A fitted model's guesses.

[ML-r²SCAN] tetragonal BaCo₂Si₂ (I4/mmm, tetragonal), (0 0 1) slab: surface energy = 0.9 J/m2
[ML-r²SCAN] crystalline Pt₃Nb/a-HfO₂ interface, with 2 O/nm² at the interface (remark: a learned potential made the glass): unrelaxed work of separation = 3.4 J/m²
[ML-r2SCAN with HSE06's shift] a-SiO₂-Nb₂O₅ (molar ratio 69.3:30.7) (remark: a learned potential made the glass; this method failed a lab check): estimated Tauc gap = 4.6 eV
[ML-r²SCAN] cubic Cs₂BeIn₆MoO₁₄ (F4̄3m, cubic) (remark: without LO-TO splitting): top optical phonon = 825 cm-1
[ML-HSE06] rhombohedral LiSbO₂ (R3m, rhombohedral), substitutional nitrogen impurity at the oxygen site (N(O)) (remark: further charges may be stable): transition level above valence band (0/-1) = 1.3 eV
[ML-r2SCAN and HSE06] orthorhombic Li₃TaO₄ (Pnma, orthorhombic): static permittivity = 6.2
[ML-HSE06+SOC] In0.625Ga0.375Sb/In0.9375Ga0.0625As0.8125P0.1875 on GaAs(001) (remark: this method failed a lab check): hole barrier from the first layer into the second = 1.1 eV
[ML-r²SCAN] tetragonal Be₂In₃GaTe₈ (P4̄m2, tetragonal), at 300 K: isotopically pure lattice thermal conductivity = 4 W/(m K)
[ML-r²SCAN] tetragonal SnSi₂O₅ (I4₁/amd, tetragonal): electronic permittivity = 3.2
[ML-DD-RSH-CAM] TlPaO3 (Fd-3m), interstitial O (remark: further charges may be stable): transition level above valence band (0/-1) = 1.6 eV
[an ML model of a dielectric-dependent hybrid+SOC] SrZrO₃/Pb₀.₅Ba₀.₅TiO₃ interface, (001) orientation, at the in-plane lattice constant of LaInO₃ (remark: this method failed a lab check): electron barrier from the first layer into the second = -2.1 eV
[ML-r2SCAN with HSE06 band edges] Hf₂Ni/Ge (110) (remark: this method failed a lab check): electron barrier = 0.5 eV
[ML-r2SCAN+rVV10] LiTlCdSiTe4 (I-4), (103) surface: surface energy = 0.4 J/m2
[ML-r²SCAN] orthorhombic Al₄CuSi₂SnO₁₃ (Pnma, orthorhombic), (1 0 0) slab, from the bulk band edges: ionization energy = 7.8 eV
[ML-r2SCAN+rVV10] monolayer Bi2Te3 on Ag(111): unrelaxed work of separation = 0.8 J/m²
[ML-r2SCAN+rVV10] P6₃/mmc Mg (0001)/Pm3̄m SrZrO₃ (110) (remark: this method failed a lab check): work of separation = 0.9 J/m²
[ML-r²SCAN] orthorhombic Ga₁₅Ag₃SnS₂₆ (Pmmm, orthorhombic): energy of formation = -0.7 eV/atom
[ML-HSE06] monoclinic Ba₂Cu(OH)₆ (P2₁/c, monoclinic): electronic permittivity = 3.0
[ML-r²SCAN] trigonal ZrO₂ (P3₂21, trigonal), neutral oxygen vacancy (V(O)), O-rich: defect formation energy = 6.2 eV
[ML-r²SCAN] tetragonal Lu₂Sc₂TeSO₁₂ (P4₂/mnm, tetragonal): shear modulus = 86 GPa
[ML-r2SCAN+rVV10] amorphous Mg81Mo12Si7 oxide (remark: a learned potential made the glass): density = 3.6 g/cm³
[ML-r²SCAN] orthorhombic Bi₁₆In₁₅TiO₄₈ (Immm, orthorhombic), (0 1 0) slab: surface energy = 0.7 J/m2
[ML-HSE06] monoclinic Na₁₂Sb₄As₂W₃S₂₄ (C2, monoclinic): estimated band gap = 2.4 eV
[ML-r2SCAN+U] monoclinic Ti₅NbO₁₂ (C2/m, monoclinic): energy of formation = -3.2 eV/atom